Surrogate-model predictions

Calculations on one Cu atom in place of a host Si atom next to a single Fe interstitial in low quartz (SiO2) with ML-estimated HSE06 (remark: shallow levels aren't counted) yield a ε(-2/-3) above the valence band maximum of 7.05 eV.
With ML-predicted HSE06, we obtain for B on Hf's site next to Te on O's site in hafnon, HfSiO4 (remark: shallow levels aren't counted) a (-1/-2) level measured from the valence band maximum of 6.34 eV.
With ML-predicted HSE06, we obtain for C in place of one As atom paired with P on the B site in cubic BAs (space group F-43m) (remark: shallow levels aren't counted) a transition level above valence band (+1/0) of 1.34 eV.
With ML-HSE06, we obtain for the Zr_Mo substitutional defect in the first coordination shell of Fe at a site normally held by Mo in bulk 2H-MoS2 (remark: shallow levels aren't counted) a -1/-2 level, VBM-referenced of 0.27 eV.
Calculations on Hf occupying one Al site immediately neighbouring one Cl atom in place of a host As atom in zinc-blende AlAs with ML-predicted HSE06 (remark: shallow levels aren't counted) yield a ε(0/-1) above the valence band maximum of 2 eV.
Calculations on the 1NN complex of Si at a site normally held by C with a single Sn atom replacing C in 4H-SiC with surrogate HSE06 (remark: shallow levels aren't counted) yield a ε(+2/+1) − E_V of 0.8 eV.
With surrogate HSE06, we obtain for a vacant In site paired with Ti substituting for Ga at nearest-neighbour distance in InGaZnO4 (space group P2/m) (an ordered alloy) (remark: shallow levels aren't counted) a (-1/-2) level measured from the valence band maximum of 1.19 eV.
With estimated HSE06, we obtain for a complex of a lithium atom occupying a zinc site and niobium in place of one zinc atom in wurtzite ZnO (remark: shallow levels aren't counted) a +1/0 level, VBM-referenced of 2.49 eV.
With ML-predicted HSE06, we obtain for a nearest-neighbor pair of a Ni atom at an interstitial site and a Mn_i interstitial in rutile TiO2 (remark: shallow levels aren't counted) a thermodynamic +4/+3 level above the valence band of 1.65 eV.
With ML-hybrid DFT (HSE06), we obtain for a defect pair of Pd on a lattice site and an interstitial vanadium atom in silicon (remark: shallow levels aren't counted) an acceptor ionization energy (−/0) of 0.93 eV.
With surrogate HSE06, we obtain for an extra, interstitial hydrogen atom beside carbon in place of one oxygen atom in cubic Sc2O3 (remark: shallow levels aren't counted) a (+7/+5) level measured from the valence band maximum of 1.44 eV.
With ML-estimated HSE06, we obtain for the nearest-neighbour pair of a single Na atom replacing Zr and the Lu_Hf substitutional defect in HfZrO4 (space group Pc) (an ordered alloy) (remark: shallow levels aren't counted) a thermodynamic 0/-1 level above the valence band of 1.01 eV.
With estimated HSE06, we obtain for a nearest-neighbor pair of C in place of one As atom and an Ag_Ga substitution in zinc-blende GaAs (remark: shallow levels aren't counted) a transition level above valence band (-1/-2) of 0.47 eV.
Calculations on one Ni atom in an interstitial position adjacent to Ni at an interstitial site in diamond (C) with ML-estimated HSE06 (remark: shallow levels aren't counted) yield a thermodynamic -1/-2 level above the valence band of 5 eV.
Calculations on a nearest-neighbor pair of substitutional B on the Ge sublattice and substitutional As on the O sublattice in rutile GeO2 with ML-estimated HSE06 (remark: shallow levels aren't counted) yield a transition level above valence band (+4/+2) of 1.26 eV.
Calculations on the B_Mg-Te_O complex in MgO (space group Fm-3m) with surrogate HSE06 (remark: shallow levels aren't counted) yield a (+3/+1) level measured from the valence band maximum of 1.23 eV.
Calculations on a missing O atom beside a Sn_Zr substitution in baddeleyite (ZrO2) with surrogate HSE06 (remark: shallow levels aren't counted) yield a transition level above valence band (+2/0) of 3.06 eV.
With ML-estimated HSE06, we obtain for one Si atom in place of a host O atom as a nearest neighbour of the Cr_i defect in polar orthorhombic HfO2 (remark: shallow levels aren't counted) a thermodynamic +2/+1 level above the valence band of 3.05 eV.
Calculations on C on Sn's site next to interstitial Li in rutile SnO2 with surrogate HSE06 (remark: shallow levels aren't counted) yield a +2/+1 ionization level above the VBM of 0.28 eV.
Calculations on a nearest-neighbor pair of C on the O site and B on the Ti site in antiferrodistortive SrTiO3 with estimated HSE06 (remark: shallow levels aren't counted) yield a position of the +5/+3 level above the VBM of 1.87 eV.
Calculations on interstitial H and one C atom in an interstitial position side by side in 2H-WSe2 (space group P63/mmc) with ML-estimated HSE06 (remark: shallow levels aren't counted) yield a transition level above valence band (+1/0) of 0.77 eV.
With ML-estimated HSE06, we obtain for substitutional Te on the O sublattice paired with an O atom at an interstitial site in cubic Y2O3 (remark: shallow levels aren't counted) a +5/+4 thermodynamic level (from VBM) of 0.03 eV.
With ML-predicted HSE06, we obtain for interstitial C beside a Ge_Si substitution in β-Si3N4 (remark: shallow levels aren't counted) an energy of the -2/-4 transition above the valence band top of 5.6 eV.
Calculations on the 1NN complex of the H interstitial with the Si_O substitutional defect in litharge-type SnO with estimated HSE06 (remark: shallow levels aren't counted) yield a thermodynamic charge transition level (+5/+1) from the valence band of 0.03 eV.
Calculations on Sn on Al's site next to interstitial C in theta-Al2O3 with estimated HSE06 (remark: shallow levels aren't counted) yield a +3/+2 level, VBM-referenced of 1.09 eV.
With ML-HSE06, we obtain for interstitial gallium beside selenium substituting for oxygen in beta-Ga2O3 (space group C2/m) (remark: shallow levels aren't counted) a +5/+3 ionization level above the VBM of 0.71 eV.
Calculations on substitutional Te on the N site next to Sr at a site normally held by Al in wurtzite AlN with ML-HSE06 (remark: shallow levels aren't counted) yield a 0/-1 charge-state transition energy above the VBM of 5.48 eV.
Calculations on carbon replacing a silicon atom paired with fluorine at a silicon site in SiGe, ordered as zinc blende (the real alloy is random) with ML-HSE06 (remark: shallow levels aren't counted) yield a +2/+1 level relative to the VBM of 0.2 eV.
Calculations on Cl on Sb's site next to interstitial H in zinc-blende GaSb with ML-predicted HSE06 (remark: shallow levels aren't counted) yield a ε(+1/-1) − E_V of 0.68 eV.
Calculations on a nearest-neighbor pair of a Be vacancy and Br in place of one O atom in wurtzite BeO with ML-estimated HSE06 (remark: shallow levels aren't counted) yield a (+2/+1) level measured from the valence band maximum of 0.67 eV.
Calculations on Ag on B's site next to interstitial Na in BN (space group F-43m) with surrogate HSE06 (remark: shallow levels aren't counted) yield a ε(+1/0) above the valence band maximum of 0.78 eV.
Calculations on a nearest-neighbor pair of a Fe_i interstitial and a missing cerium atom in fluorite CeO2 with ML-HSE06 (remark: shallow levels aren't counted) yield a transition level for -2/-3 relative to the VBM of 3.28 eV.